These calculated values have been blurred a little, so none is exact

{"formula": "zinc-blende BAs", "case": "vacancy of As next to a vacancy of B", "xc": "approximate HSE06", "remark": "v_As–v_B can rearrange into a lower defect; v_As(0) can rearrange into a lower defect", "binding energy, neutral complex from neutral partners [eV]": 2.74}
{"formula": "wurtzite GaN", "sg": "P63mc", "case": "complex of beryllium substituting for gallium and a fluorine interstitial", "xc": "approximate HSE06", "remark": "Be_Ga–F_i(+1) can rearrange into a lower defect; Be_Ga–F_i can rearrange into a lower defect; F_i can rearrange into a lower defect", "binding energy (positive if they attract) (Fermi level at the valence band's top) [eV]": 1.76}
{"formula": "monoclinic HfO2", "case": "Sr_Hf-W_Hf complex", "xc": "approximate HSE06", "remark": "the host may rearrange around Sr_Hf–W_Hf(+2); the host may rearrange around Sr_Hf(+2)", "binding energy evaluated at the host's own trapped hole's level [eV]": -0.15}
{"formula": "α-Al2O3", "sg": "R-3c", "case": "Ge_Al-Hf_Al complex", "xc": "approximate HSE06", "binding energy, neutral complex from neutral partners [eV]": 2.83}
{"formula": "bixbyite Y2O3", "case": "O_i-O_i complex", "xc": "approximate HSE06", "remark": "O_i–O_i(-4) is lower with its parts further apart", "binding energy associated with O_i(-2) + O_i(-2) → O_i–O_i(-4) [eV]": -1.2}
{"formula": "bulk 2H-MoS2", "case": "V_Mo vacancy paired with a vacant Mo site", "xc": "approximate HSE06", "remark": "v_Mo–v_Mo(-1) can rearrange into a lower defect; v_Mo–v_Mo can rearrange into a lower defect; the host may rearrange around v_Mo–v_Mo(-1)", "reaction energy gain for v_Mo(-1) + v_Mo(0) → v_Mo–v_Mo(-1) [eV]": 3.05}
{"formula": "hexagonal BN", "case": "Al_B-Si_B pair", "xc": "approximate HSE06", "binding energy (positive if they attract) (Al_B(0) + Si_B(+1) → Al_B–Si_B(+1)) [eV]": -0.07}
{"formula": "diamond-cubic Ge", "sg": "Fd-3m", "case": "B_Ge-P_Ge complex", "xc": "approximate HSE06", "fixed-charge binding energy (q = 0) [eV]": -0.04}
{"formula": "bixbyite In2O3", "case": "nearest-neighbor pair of nitrogen substituting for oxygen and a hafnium atom occupying an indium site", "xc": "approximate HSE06", "binding energy of the complex formed via Hf_In(+1) + N_O(0) → Hf_In–N_O(+1) [eV]": -0.11}
{"formula": "silicon", "case": "Au on Si's site next to Ga on Si's site", "xc": "approximate HSE06", "complex binding energy for total charge 0 [eV]": 1.47}
{"formula": "zircon-type HfSiO4", "case": "N on O's site next to Si on Hf's site", "xc": "approximate HSE06", "remark": "N_O–Si_Hf(+5) may not be converged; N_O(+5) may not be converged; the host may rearrange around N_O(+5)", "binding energy for N_O(+5) + Si_Hf(0) → N_O–Si_Hf(+5) [eV]": 3.16}
{"formula": "wurtzite AlN", "case": "zinc replacing an aluminum atom paired with the aluminum vacancy", "xc": "approximate HSE06", "remark": "Zn_Al–v_Al can rearrange into a lower defect; v_Al can rearrange into a lower defect", "energy gain upon Zn_Al(-1) + v_Al(-2) → Zn_Al–v_Al(-3) [eV]": -0.82}
{"formula": "monoclinic ZrO2", "case": "nearest-neighbour configuration of one Sr atom in place of a host Zr atom and a single Al atom replacing Zr", "xc": "approximate HSE06", "complex binding energy, Al_Zr(-1) + Sr_Zr(-2) → Al_Zr–Sr_Zr(-3) [eV]": 0.39}
{"formula": "α-quartz SiO2", "case": "Ga on Si's site next to interstitial Li", "xc": "approximate HSE06", "remark": "Ga_Si–Li_i can rearrange into a lower defect", "E_B (neutral) [eV]": 6.8}
{"formula": "β-Ga2O3", "case": "S in place of one O atom paired with Zn on the Ga site", "xc": "approximate HSE06", "pair binding energy at total charge +1 [eV]": 0.84}
{"formula": "zinc-blende ZnS", "case": "one Ag atom in place of a host Zn atom directly beside the Zn monovacancy", "xc": "approximate HSE06", "remark": "the host may rearrange around Ag_Zn–v_Zn(0); Ag_Zn–v_Zn can rearrange into a lower defect", "binding energy of the pair in charge state 0 [eV]": 0.47}